Machine-learning estimates, not calculations

- α-quartz GeO2 [P3121], Sc occupying one Ge site directly beside a single S atom replacing O: ML-estimated HSE06 fixed-charge binding energy (q = +3) 3.18 eV
- monoclinic ZrO2, Bi_int [+1]: surrogate r2SCAN migration barrier 2.22 eV
- c-Si, nearest-neighbor pair of a K_i interstitial and B in place of one Si atom: ML-estimated HSE06 binding energy at E_F = mid-gap 0.35 eV
- monoclinic HfO2, one Mn atom in place of a host Hf atom next to an interstitial Cr atom: estimated HSE06 (remark: shallow levels aren't counted) +3/+2 thermodynamic level (from VBM) 1.16 eV
- Hf0.5Zr0.5O2 in hafnia's polar orthorhombic form, with Hf and Zr in alternate (001) planes, vacant Zr site paired with Ge on the Hf sublattice at nearest-neighbour distance: estimated HSE06 binding energy for Ge_Hf(0) + v_Zr(0) → Ge_Hf–v_Zr(0) 0.6 eV
- 4H-SiC, Cl_C-Ga_C complex: ML-estimated HSE06 (remark: shallow levels aren't counted) energy of the 0/-1 transition above the valence band top 2.9 eV
- θ-Al2O3 [C2/m], interstitial C next to interstitial N: ML-estimated HSE06 equilibrium binding energy at the valence band's top -1.42 eV